Estimated by a model fitted to DFT

When Ca on Ga's site next to interstitial Cr in In0.5Ga0.5As, with In and Ga in alternate (001) planes (the real alloy is mostly random) is calculated with ML-HSE06, the binding energy (positive if they attract) (Fermi level at the valence band's top) is 0.81 eV.